Estimates, from a fitted model

# ML-estimated energy gap [eV]; ML-estimated formation energy [eV per atom]; ML-estimated electronic dielectric constant; ML-estimated indentation hardness [HV]; ML-estimated highest optical phonon frequency [cm^-1]
SrPt₀.₀₆Ag₀.₉₄Sb | 0.68, -0.76, 13, 232, 165
AlAgSiO₄ | 4.51, -2.6, 2.7, 678, 1058
Li₂In₂GeS₅.₄Se₀.₆ | 3.21, -0.9, 4.9, 259, 439
Ba0.25Sr2.75Ti2O5F4 | 3.49, -3.7, 3.8, 568, 765
Sm₁.₉₇Bi₀.₀₃Ir₂O₇ | 0.17, -2.3, 7.7, 1199, 656
orthorhombic SrBaGeS₄ (#40) | 3.45, -1.7, 4.7, 225, 428
CdTeH | 1.73, -0.12, 7.5, 102, 1397
B2Sr1.96Cd0.04S5 | 3.52, -1.4, 4.3, 285, 975
K₀.₉₅Na₀.₀₅B₅PbO₉ | 3.17, -2.4, 2.9, 567, 1488
CsPb0.88Sn0.12I3 | 1.60, -1.1, 5.6, 44.6, 116
Cs₂AgTb₀.₉₉Sm₀.₀₁Br₆ | 3.96, -1.9, 3.3, 75, 193
CsInS₃ | 2.62, -0.9, 4.4, 130, 409
NaIn(ClO3)4 | 6.14, -0.46, 2.7, 156, 1111
cubic Sr₁₂Be₁₇O₂₉ (#216) | 6.43, -3.1, 3.0, 798, 913
orthorhombic GeS₀.₀₈Se₀.₉₂ (#62) | 1.21, -0.29, 14, 131, 267
WO₈ | 3.32, -0.74, 3.5, 188, 1407
cubic Tm₁.₂Bi₀.₈O₃ (#206) | 2.96, -2.8, 4.5, 623, 660
NaPS₁₀Zr₂ | 2.28, -1.1, 5.3, 256, 603
Cu₂NCl | 1.98, 0.01, 5.5, 172, 830
EuFeTeO₆ | 2.69, -2.1, 4.4, 878, 753
Hg0.95Cd0.05I2 | 2.58, -0.36, 5.4, 38.6, 175
Mo(PbO2)2 (P42/mbc) | 1.70, -1.6, 5.6, 275, 740
Ba₈Y₁₀B₁₂S₀.₀₂O₄₀.₉₈ | 5.61, -3.4, 3.3, 650, 1299
NaInSnS₃.₉₈Se₀.₀₂ | 2.40, -0.8, 4.8, 159, 372
RuP₁.₂As₂.₈ | 0.32, -0.35, 19, 922, 423
RuCrSb | 0.27, -0.16, 21, 580, 271
Zn0.86Hg0.14Se | 1.75, -0.76, 6.6, 142, 235
TbFeS3 | 0.78, -1.5, 10, 349, 361
GaSb₀.₁₉As₀.₈₁ | 0.97, -0.36, 12, 612, 265
EuAgInTe₃ | 1.28, -0.8, 10, 137, 163
LiNb₀.₂Ta₀.₈O₃ | 4.17, -2.9, 4.7, 857, 908
RbCdPS4 (I-4) | 3.34, -0.9, 4.3, 151, 553